Properties predicted by machine learning:

ML-r²SCAN+D4 run on GaNi2Zn in No. 225, (1 1 1) face finished: work function = 4.47 eV
ML-r²SCAN run on GaLiRh2 in No. 225, (1 1 1) face finished: work function = 3.69 eV